{"compound": "trigonal Ir2SrCa3P9", "space_group": "P-3m1", "method": "ML-HSE06 hybrid DFT", "predicted band gap [eV]": 0.00}
{"compound": "AgIn2AsS2", "space_group": "I4/mcm", "method": "ML-GW (G₀W₀@r2SCAN)", "predicted band gap [eV]": 0.69}
{"compound": "hexagonal Tl2Se3", "space_group": "P61", "method": "ML-HSE06 hybrid DFT", "predicted band gap [eV]": 1.10}
{"compound": "triclinic Ti5Mn3Ca3Sr5O24", "space_group": "P1", "method": "ML-HSE06 hybrid DFT", "predicted band gap [eV]": 2.45}
{"compound": "trigonal ZrCa2N2", "space_group": "P-3m1", "method": "ML-HSE06 hybrid DFT", "predicted band gap [eV]": 0.00}
{"compound": "tetragonal Cd15Mn15H34O8F2", "space_group": "P4mm", "method": "ML-HSE06 hybrid DFT", "predicted band gap [eV]": 0.11}
{"compound": "orthorhombic Au2AgNaF8", "space_group": "Immm", "method": "ML-HSE06 hybrid DFT", "predicted band gap [eV]": 2.94}
{"compound": "triclinic SnCuMgSiSe4", "space_group": "P1", "method": "ML-HSE06 hybrid DFT", "predicted band gap [eV]": 1.66}
{"compound": "Tl2AgCuI4", "space_group": "I-42m", "method": "ML-HSE06 hybrid DFT", "predicted band gap [eV]": 2.44}
{"compound": "tetragonal NiBa2SbN", "space_group": "I41/amd", "method": "ML-HSE06 hybrid DFT", "predicted band gap [eV]": 0.00}
{"compound": "monoclinic PbSnO4H2", "space_group": "C2/c", "method": "ML-HSE06 hybrid DFT", "predicted band gap [eV]": 3.85}
{"compound": "Bi2FeScO6", "space_group": "Pc", "method": "ML-HSE06 hybrid DFT", "predicted band gap [eV]": 3.50}
{"compound": "orthorhombic Ga5As3S3", "space_group": "Pmm2", "method": "ML-HSE06 hybrid DFT", "predicted band gap [eV]": 1.74}
{"compound": "orthorhombic TaFeBa4O8", "space_group": "Cmmm", "method": "ML-HSE06 hybrid DFT", "predicted band gap [eV]": 3.29}
{"compound": "FeC", "space_group": "Fm-3m", "method": "ML-HSE06 hybrid DFT", "predicted band gap [eV]": 0.00}
{"compound": "monoclinic WK2OF6", "space_group": "Cm", "method": "ML-HSE06 hybrid DFT", "predicted band gap [eV]": 6.13}